Al1 Lu1 O2 Se1 (R32)
functional: ML-r2SCAN meta-GGA
optical dielectric constant: 5.12